Machine-learning estimates for known or invented materials (not simulated directly):

Mg<sub>3</sub>SnP<sub>2</sub>Se<sub>2</sub> [#123] was studied in ML-r²SCAN, where its lowest plasma frequency ω<sub>p</sub> equals 0.84 eV.